Surrogate-model predictions

## cubic AlAs(110)/cubic GaP(110) junction
ML-estimated r2SCAN+rVV10 results
work of separation: 2.1 J m⁻²

## B20 PdGa(110)/hexagonal TaB₂(101̄1) junction
ML-estimated r2SCAN+rVV10 results
work of separation: 2.4 J m⁻²